These calculated values have been blurred a little, so none is exact.

Evaluating the E<sub>b</sub> for F<sub>O</sub><sup>+</sup> + F<sub>O</sub><sup>+</sup> ⇌ (F<sub>O</sub>-F<sub>O</sub>)<sup>2+</sup> (positive = bound) for the F–F complex (FO–FO) in β-Ga<sub>2</sub>O<sub>3</sub> with approximate PBE0 gives -0.3 eV.
The value we adopt for the approximate r²SCAN E<sub>b</sub> for Ga<sub>Ge</sub><sup>-</sup> + In<sub>Ge</sub><sup>-</sup> ⇌ (Ga<sub>Ge</sub>-In<sub>Ge</sub>)<sup>2-</sup> (positive = bound) of the In–Ga complex (InGe–GaGe) in Ge is -0.5 eV.
The E<sub>b</sub> for Cl<sub>O</sub><sup>+</sup> + Ge<sub>Al</sub><sup>+</sup> ⇌ (Cl<sub>O</sub>-Ge<sub>Al</sub>)<sup>2+</sup> (positive = bound) obtained with approximate PBE0 for the Ge–Cl complex (GeAl–ClO) in corundum (Al<sub>2</sub>O<sub>3</sub>) is about -0.56 eV.
For the Ti–B complex (TiMg–BMg) in MgO (remark: B_Mg–Ti_Mg can rearrange into a lower defect), the approximate HSE06 E<sub>b</sub> for B<sub>Mg</sub><sup>+</sup> + Ti<sub>Mg</sub><sup>2+</sup> ⇌ (B<sub>Mg</sub>-Ti<sub>Mg</sub>)<sup>3+</sup> (positive = bound) is 0.14 eV.
With the approximate HSE06 functional, the E<sub>b</sub> for C<sub>Al</sub><sup>0</sup> + C<sub>O</sub><sup>-</sup> ⇌ (C<sub>Al</sub>-C<sub>O</sub>)<sup>-</sup> (positive = bound) for the C–C complex (CO–CAl) in alpha-Al<sub>2</sub>O<sub>3</sub> (remark: a level of C_Al–C_O may be missing) works out to 5.56 eV.
With the approximate r²SCAN functional, the E<sub>b</sub> for As<sub>N</sub><sup>+</sup> + O<sub>N</sub><sup>+</sup> ⇌ (As<sub>N</sub>-O<sub>N</sub>)<sup>2+</sup> (positive = bound) for the O–As complex (ON–AsN) in GaN works out to about -0.11 eV.
Density functional theory with approximate HSE06 puts the E<sub>b</sub> for Fermi energy at the conduction band edge (positive = bound) for Ba on Hf's site next to Lu on Hf's site in monoclinic HfO2 (P21/c) at about -0.3 eV.
Q: What is the approximate HSE06 E<sub>b</sub> for Al<sub>Zn</sub><sup>+</sup> + v<sub>O</sub><sup>2+</sup> ⇌ (Al<sub>Zn</sub>-v<sub>O</sub>)<sup>3+</sup> (positive = bound) for the vacancy–Al complex (VO–AlZn) in InGaZnO<sub>4</sub> (#10, an ordered alloy)? A: about -1.0 eV.
Q: What is the approximate r²SCAN E<sub>b</sub> for C<sub>O</sub><sup>2-</sup> + C<sub>O</sub><sup>2-</sup> ⇌ (C<sub>O</sub>-C<sub>O</sub>)<sup>4-</sup> (positive = bound) for the C–C complex (CO–CO) in monoclinic ZrO<sub>2</sub> (#14) (remark: a level of C_O–C_O may be missing)? A: about -1.3 eV.
Approximate HSE06 | the N–N complex (NO–NO) in o-HfO<sub>2</sub> (#29) (remark: N_O–N_O(+4) may not be converged; the host may rearrange around N_O(+7); N_O(+7) may not be converged) | E<sub>b</sub> for Fermi level at the host's own trapped hole's level (positive = bound) | about -3.37 eV
The E<sub>b</sub> for Al<sub>Hf</sub><sup>-</sup> + Sc<sub>Hf</sub><sup>-</sup> ⇌ (Al<sub>Hf</sub>-Sc<sub>Hf</sub>)<sup>2-</sup> (positive = bound) that approximate PBE0 assigns to the Sc–Al complex (ScHf–AlHf) in monoclinic HfO<sub>2</sub> (#14) is about -0.19 eV.
For the vacancy–O complex (VSi–ON) in sinoite (Si<sub>2</sub>N<sub>2</sub>O) (remark: O_N–v_Si(-3) may not be converged; O_N–v_Si can rearrange into a lower defect; v_Si(-4) may not be converged; v_Si can rearrange into a lower defect), the E<sub>b</sub> for O<sub>N</sub><sup>+</sup> + v<sub>Si</sub><sup>4-</sup> ⇌ (O<sub>N</sub>-v<sub>Si</sub>)<sup>3-</sup> (positive = bound) at the approximate r²SCAN level of theory is about 5.6 eV.
Next is the Mg–Be complex (MgC–BeC) in cubic diamond (C), where approximate r²SCAN puts the E<sub>b</sub> for Be<sub>C</sub><sup>0</sup> + Mg<sub>C</sub><sup>+</sup> ⇌ (Be<sub>C</sub>-Mg<sub>C</sub>)<sup>+</sup> (positive = bound) at about 5.39 eV.
Next is the H–vacancy complex (H<sub>i</sub>–v<sub>O</sub>) in monoclinic HfO<sub>2</sub> (#14) (remark: the atom fills the vacancy), where approximate HSE06 puts the E<sub>b</sub> for v<sub>O</sub><sup>0</sup> + H<sub>i</sub><sup>+</sup> ⇌ (v<sub>O</sub>-H<sub>i</sub>)<sup>+</sup> (positive = bound) at about 2.86 eV.
Q: What is the approximate r²SCAN E<sub>b</sub> for C<sub>O</sub><sup>2-</sup> + Li<sub>i</sub><sup>+</sup> ⇌ (C<sub>O</sub>-Li<sub>i</sub>)<sup>-</sup> (positive = bound) for the Li–C complex (Li<sub>i</sub>–C<sub>O</sub>) in monoclinic Ga<sub>2</sub>O<sub>3</sub>? A: 1.18 eV.
For the N–La complex (NO–LaZr) in ordered Hf<sub>0.5</sub>Zr<sub>0.5</sub>O<sub>2</sub> (#7, an ordered alloy) (remark: La_Zr–N_O(+4) has rearranged away from the named sites; La_Zr–N_O(+4) may not be converged; the host may rearrange around N_O(+5); N_O(+5) may not be converged), the approximate PBE0 E<sub>b</sub> for La<sub>Zr</sub><sup>-</sup> + N<sub>O</sub><sup>5+</sup> ⇌ (La<sub>Zr</sub>-N<sub>O</sub>)<sup>4+</sup> (positive = bound) is 1.39 eV.
